{"compound": "orthorhombic InS (010)/trigonal BaZnO₂ (011̄2)", "method": "ML-r2SCAN+rVV10", "remark": "this method failed a lab check", "W_sep [J/m²]": 1.43}
{"compound": "tetragonal Sn (101)/cubic Laves phase PrPt₂ (111)", "method": "ML-r2SCAN+rVV10", "remark": "this method failed a lab check", "W_sep [J/m²]": 2.54}
{"compound": "tetragonal Na₂HgO₂ (001)/X₁-La₂SiO₅ (100)", "method": "ML-r2SCAN+rVV10", "remark": "this method failed a lab check", "W_sep [J/m²]": 0.69}
{"compound": "monoclinic TaS₃ (101̄)/trigonal SrZn₂P₂ (0001)", "method": "ML-r2SCAN+rVV10", "remark": "this method failed a lab check", "W_sep [J/m²]": 0.41}
{"compound": "antifluorite Li₂O (111)/ZrSi2-type HfGe₂ (001)", "method": "ML-r2SCAN+rVV10", "remark": "this method failed a lab check", "W_sep [J/m²]": 0.70}
{"compound": "I4/m Zr5Te4(110) on Fm-3m Mg2Sn(110)", "method": "ML-r2SCAN+rVV10", "remark": "this method failed a lab check", "W_sep [J/m²]": 0.77}
{"compound": "hexagonal TaB₂ (0001)/cubic CaO (100)", "method": "ML-r2SCAN+rVV10", "remark": "this method failed a lab check", "W_sep [J/m²]": 1.18}
{"compound": "F-43m CdS(110) on C2/c Nb2O5(001)", "method": "ML-r2SCAN+rVV10", "remark": "this method failed a lab check", "W_sep [J/m²]": 0.45}
{"compound": "orthorhombic CaSc₂O₄ (001)/tetragonal KInTe₂ (110)", "method": "ML-r2SCAN+rVV10", "remark": "this method failed a lab check", "W_sep [J/m²]": 0.40}
{"compound": "cubic CdS (110)/cubic GaN (110)", "method": "ML-r2SCAN+rVV10", "remark": "this method failed a lab check", "W_sep [J/m²]": 0.98}
{"compound": "hexagonal SrAg₅ (112̄1)/cubic GaAs (100), coincidence cell 2", "method": "ML-r2SCAN+rVV10", "remark": "this method failed a lab check", "W_sep [J/m²]": 1.46}
{"compound": "P63mc BeO(11-20) on Fd-3m Si(110)", "method": "ML-r2SCAN+rVV10", "remark": "this method failed a lab check", "W_sep [J/m²]": 0.70}
{"compound": "orthorhombic Co₂Si (001)/rhombohedral AgScO₂ (0001)", "method": "ML-r2SCAN+rVV10", "remark": "this method failed a lab check", "W_sep [J/m²]": 1.99}
{"compound": "monoclinic V₂O₅ (001)/orthorhombic BaCu₂Se₂ (100)", "method": "ML-r2SCAN+rVV10", "remark": "this method failed a lab check", "W_sep [J/m²]": 1.08}
{"compound": "cubic LaPd₃ (110)/cubic AlP (110)", "method": "ML-r2SCAN+rVV10", "remark": "this method failed a lab check", "W_sep [J/m²]": 2.32}
{"compound": "P-3m1 SrZn2P2(0001) on C2/m AlNbO4(110), fit 2", "method": "ML-r2SCAN+rVV10", "remark": "this method failed a lab check", "W_sep [J/m²]": 0.71}
{"compound": "orthorhombic GeF₂ (011)/cubic SrTiO₃ (100)", "method": "ML-r2SCAN+rVV10", "remark": "this method failed a lab check", "W_sep [J/m²]": 1.03}
{"compound": "tetragonal K₂PdCl₄ (100)/cubic InP (111)B", "method": "ML-r2SCAN+rVV10", "remark": "this method failed a lab check", "W_sep [J/m²]": 0.35}
{"compound": "tetragonal Ba₂Nb₅O₉ (001)/trigonal Sb₂Te (0001)", "method": "ML-r2SCAN+rVV10", "remark": "this method failed a lab check", "W_sep [J/m²]": 0.86}
{"compound": "Fm-3m Ag(100) on Pna21 CdP2(100)", "method": "ML-r2SCAN+rVV10", "remark": "this method failed a lab check", "W_sep [J/m²]": 1.13}
{"compound": "orthorhombic NdRhO₃ (100)/trigonal MgO₂H₂ (0001), coincidence cell 2", "method": "ML-r2SCAN+rVV10", "remark": "this method failed a lab check", "W_sep [J/m²]": 0.78}
{"compound": "orthorhombic Y₄C₅ (010)/monoclinic Cu₂SiS₃ (010)", "method": "ML-r2SCAN+rVV10", "remark": "this method failed a lab check", "W_sep [J/m²]": 2.21}
{"compound": "cubic CdSe (111)A/chalcopyrite CaGeN₂ (110)", "method": "ML-r2SCAN+rVV10", "remark": "this method failed a lab check", "W_sep [J/m²]": 0.99}
{"compound": "NaCl-type ThGe (100)/α-BiNbO₄ (010)", "method": "ML-r2SCAN+rVV10", "remark": "this method failed a lab check", "W_sep [J/m²]": 1.26}